Estimated by a model fitted to DFT

| Compound | Space group | System | Functional | Result |
|---|---|---|---|---|
| diamond cubic Si | Fd-3m | Hf-on-Si substitution and interstitial Cu on neighbouring sites | ML-estimated HSE06 | binding energy for all-neutral constituents 0.25 eV |
| 4H-SiC | - | complex of a N atom occupying a C site and Pt at a Si site | ML-estimated HSE06 | fixed-charge binding energy for N_C(+1) + Pt_Si(0) → N_C–Pt_Si(+1) 0.61 eV |
| zinc-blende InP | - | first-neighbour pair formed by the P interstitial and one Li atom in an interstitial position | ML-predicted HSE06 | fixed-charge binding energy (q = +2) -0.07 eV |
| zinc-blende AlAs | - | C atom occupying an As site paired with Mg on the Al site | estimated HSE06 | fixed-charge binding energy for C_As(-1) + Mg_Al(-1) + h⁺ → C_As–Mg_Al(-1) -0.05 eV |